Ia-3 Tm2O3(110) on P63mc GaN(11-20) was studied in ML-r2SCAN+rVV10 (remark: this method failed a lab check), where its work of separation equals 1.54 J/m².
Within ML-r2SCAN+rVV10, HfN(100) on top of Ag3Sn(100) (remark: this method failed a lab check) is found to have a work of separation of 1.80 J/m².
Pm-3m TmTl(100) on Pn-3m SiC2N4(100), fit 2 was studied in ML-r2SCAN+rVV10 (remark: this method failed a lab check), where its work of separation equals 2.84 J/m².
Pd4S(001) on top of Rb2S(111) was studied in ML-r2SCAN+rVV10 (remark: this method failed a lab check), where its work of separation equals 1.12 J/m².
Within ML-r2SCAN+rVV10, LaBi(100) on top of BeO(10-10) (remark: this method failed a lab check) is found to have a work of separation of 0.58 J/m².
Within ML-r2SCAN+rVV10, P-4m2 InGaP2(001) [zincblende (100)] on I4/mmm Bi2O2Se(101) (remark: this method failed a lab check) is found to have a work of separation of 0.81 J/m².
NaInS2(10-14) on top of Al2TiO5(011) was studied in ML-r2SCAN+rVV10 (remark: this method failed a lab check), where its work of separation equals 0.60 J/m².
Cmcm ZrSi(111) on P-6m2 ZrTe(10-11) was studied in ML-r2SCAN+rVV10 (remark: this method failed a lab check), where its work of separation equals 2.33 J/m².
Pnma PtGe(001) on P63/mmc Ru(0001) was studied in ML-r2SCAN+rVV10 (remark: this method failed a lab check), where its work of separation equals 3.23 J/m².
Within ML-r2SCAN+rVV10, Bi4Si3O12(110) on top of InGaZnO4(11-20) (remark: this method failed a lab check) is found to have a work of separation of 0.97 J/m².
Within ML-r2SCAN+rVV10, I4/mmm TiH2(112) on Pm-3m Ca3SnO(110) (remark: this method failed a lab check) is found to have a work of separation of 1.08 J/m².
MgTi2O5(001) on top of ZrSe3(001) was studied in ML-r2SCAN+rVV10 (remark: this method failed a lab check), where its work of separation equals 0.33 J/m².